Output of a DFT surrogate for real and hypothetical materials (not simulated directly):

According to ML-r2SCAN meta-GGA, a neutral Gd vacancy in Gd2CuO4 (space group I4/mmm) (Gd-rich) has a defect formation energy of 12.24 eV.

According to ML-r²SCAN+rVV10 with HSE06 band edges, Cmmm Ta5B6(010) on Pmc21 ScAlN2(010) [wurtzite (10-10)] (remark: this method failed a lab check) has an electron barrier height of 1.79 eV.

At the ML-r2SCAN meta-GGA level, Pt27Al9LaCa5 (space group I41/amd, No. 141) shows a K0 of 167 GPa.

According to ML-r²SCAN+rVV10, ThTe(110) on a GaSe(0001) (P63/mmc) substrate (remark: this method failed a lab check) has an ideal work of separation (W_sep) of 0.77 J/m2.

At the ML-HSE06 hybrid DFT level, the (121) face of Ta2LaNaO7 (space group Ima2, No. 46) (from the bulk band edges) shows a valence band maximum below the vacuum level of 7.44 eV.

At the ML-r2SCAN meta-GGA level, a dilute Nb solute in Ga (space group Im-3m) shows an E_sol relative to the pure solute element of -0.55 eV.

At the ML-HSE06 hybrid DFT level, Cr2V9Zr3O29 (space group P-1, No. 2) shows a predicted band gap Eg of 2.17 eV.

At the ML-r²SCAN+rVV10 level, ZrNi3(10-11) on a Hf5Te4(110) substrate, fit 2 (remark: this method failed a lab check) shows an ideal work of separation (W_sep) of 2.43 J/m2.

At the ML model of the study of a defect (r²SCAN, against HSE06's band edges) level, a H_i center in AlAg2BSe4 (space group I-4, No. 82) (remark: further charges may be stable) shows a mid-gap defect formation energy in the most favourable chemical-potential limit of 1.61 eV.

At the ML model of the study of a defect (r²SCAN, against HSE06's band edges) level, interstitial Na in DyNbO4 (space group I41/a) (remark: further charges may be stable) shows a mid-gap defect formation energy in the most favourable chemical-potential limit of 1.38 eV.

According to an ML model of a learned potential, amorphous Si11Sb10As5Se74 has a volumetric mass density of 4.10 g/cm^3.

According to an ML model of a dielectric-dependent hybrid+SOC, a Ca0.5Ba0.5GeO3/SrTi0.5Hf0.5O3 heterostructure, pseudomorphic on PrScO3(001) (remark: this method failed a lab check) has a conduction band lineup (SrHf0.5Ti0.5O3 measured from Ba0.5Ca0.5GeO3) of 2.50 eV.

At the ML-r²SCAN+rVV10 level, amorphous tin barium hafnium oxide (Sn0.79Ba0.15Hf0.06O1.85) (remark: a learned potential made the glass) shows a formation energy of -2.03 eV/atom.

At the ML-r2SCAN meta-GGA level, amorphous aluminum germanium magnesium titanium oxide (Ge/(Al+Ge+Mg+Ti) = 0.26, Mg/(Al+Ge+Mg+Ti) = 0.14, Ti/(Al+Ge+Mg+Ti) = 0.11) (remark: a learned potential made the glass) shows a formation energy of -2.82 eV/atom.

At the ML-r²SCAN+rVV10 with HSE06 band edges level, SiO2(100) (P43212) grown on cubic CsPbBr3(100) shows a valence band lineup (SiO2 measured from CsPbBr3) of -4.08 eV.

According to ML-r²SCAN+rVV10, Ni and S on each other's sites in Cu2Ni3S4 (space group I-42d) (charge: 0) has a formation energy of a close antisite pair of 3.07 eV.

At the ML model of a dielectric-dependent hybrid+SOC level, a NaSbO3/LaSc0.75Al0.25O3 heterostructure, pseudomorphic on LaGaO3(001) (remark: this method failed a lab check) shows a valence band lineup (NaSbO3 measured from LaAl0.25Sc0.75O3) of -0.93 eV.

According to ML-r2SCAN meta-GGA, dilute-limit Ti incorporation in Nb has an E_sol relative to the pure solute element of 0.20 eV.

According to ML-r²SCAN with HSE06's shift, amorphous Se-S-Si (7 at.% S and 5 at.% Si, balance Se) (remark: a learned potential made the glass; this method failed a lab check) has a predicted band gap energy by the Tauc method of 1.53 eV.

According to ML-r²SCAN+rVV10, SrBi2O4(100) on a GaAs(111)B substrate (remark: this method failed a lab check) has an ideal work of separation (W_sep) of 0.56 J/m2.

At the ML-r2SCAN meta-GGA level, amorphous SiAlSrON (24.2 at.% Si, 10.6 at.% Al, 7.6 at.% Sr, 28.8 at.% O and 28.8 at.% N) (remark: a learned potential made the glass) shows a total dielectric constant (electronic + ionic) of 9.1.

At the ML-r²SCAN+rVV10 level, NaRhO2(10-14) on a Ru(0001) substrate, fit 2 (remark: this method failed a lab check) shows an ideal work of separation (W_sep) of 2.51 J/m2.

According to ML-HSE06, on the structure from r²SCAN, ordered Zn2GeSe1.5S1.5 (space group I-4m2, No. 119) has an ε∞ (HSE06) of 7.48.

According to ML-r2SCAN meta-GGA, Mo2Co2S7 (space group C2, No. 5) has a K0 of 27.2 GPa.

At the ML-r2SCAN meta-GGA level, Mg6Al4P3W2N17 (space group C2, No. 5) (temperature: 300) shows an isotropic average of the lattice thermal conductivity tensor at 300 K without isotopic disorder (phonon Boltzmann equation, r2SCAN meta-GGA) of 31.7 W/(m K).

At the ML-r2SCAN meta-GGA level, the (0001) face of ordered Mg2Si1.5Sn0.5B3 (space group P-3m1, No. 164) shows a work function φ of 4.55 eV.

According to ML-r2SCAN meta-GGA, amorphous Si35Mg34Al25Ti6 oxynitride with 30% N (remark: a learned potential made the glass) has a predicted E_gap (incl. tail states) of 2.66 eV.

At the ML-r²SCAN+rVV10 level, the (001) surface of Be2GeAs2 (space group P21/c) (from the bulk band edges) shows a valence band maximum below the vacuum level of 4.85 eV.

At the ML-r2SCAN meta-GGA level, NbMg7BaK8Sb7O32 (space group I-4m2, No. 119) shows a ΔEf of -2.23 eV/atom.

At the ML-DFT (PBEsol) level, MnTa2S3 (space group P63/mmc, No. 194) shows a K0 of 161 GPa.

At the ML-r²SCAN+rVV10 with HSE06 band edges level, rhombohedral Al2O3(0001) grown on BaAgP(11-20) shows a valence band lineup (Al2O3 measured from BaAgP) of -4.38 eV.

According to ML-r2SCAN meta-GGA, Nb2Eu2O7 (space group C2/m, No. 12) has an electron band mass of 2.19 m_0.